Approximate values from a learned model (not simulated directly)

Au₉Pt₈Co₃Y₄ (P-3, #147), (2-10) facet / an ML model of the study of adsorption in HSE06+D4 (starting from r2SCAN's structures) / adsorption energy of H by HSE06+D4 -0.69 eV